Estimated by a model fitted to DFT

- RbTmO2(10-14) with a BeS(110) overlayer: estimated r2SCAN+rVV10 work per unit area to separate the interface into two free surfaces 0.7 J/m²
- PtP2(100) with a Ba3MgNb2O9(01-11) overlayer: estimated r2SCAN+rVV10 work per unit area to separate the interface into two free surfaces 1.2 J/m²
- C2/c CaAl4O7(100) on I41/amd NbBO4(110): estimated r2SCAN+rVV10 work per unit area to separate the interface into two free surfaces 1.2 J/m²
- Ba2CaWO6(110) with a TaRu(111) overlayer: estimated r2SCAN+rVV10 (remark: this method failed a lab check: work of separation) work per unit area to separate the interface into two free surfaces 2.6 J/m²
- HfN(001) (rock salt type) covered by Sc(0001): estimated r2SCAN+rVV10 (remark: this method has passed no lab check, and failed one on pairs that react) reversible work per unit area to separate the interface into two free surfaces 2.8 J/m²
- P63/mmc RhTe(10-11) on R-3m Ba2PCl(01-12): estimated r2SCAN+rVV10 (remark: this method failed a lab check: work of separation) work per unit area to separate the interface into two free surfaces 0.8 J/m²
- MgGa2O4(001) (spinel type) covered by Ti(0001): estimated r2SCAN+rVV10 (remark: this method failed a lab check: a work of adhesion's change between two substrates) reversible work per unit area to separate the interface into two free surfaces 2.6 J/m²
- Ni3C(01-12) with an In(110) overlayer: estimated r2SCAN+rVV10 work per unit area to separate the interface into two free surfaces 3.1 J/m²